Machine-learning estimates, not calculations

surrogate HSE06 predicts that Hf on B's site next to interstitial Na in bulk hexagonal BN has a binding energy associated with Hf_B(-1) + Na_i(+1) → Hf_B–Na_i(0) of 2.42 eV.